Estimated by a model fitted to DFT

Compound	Functional	Remark	Work of separation per unit area [J/m²]
Ti5Se4 (110) on top of hexagonal MoTe2 (0001)	ML-estimated r2SCAN+rVV10	this method failed a lab check: work of separation	0.42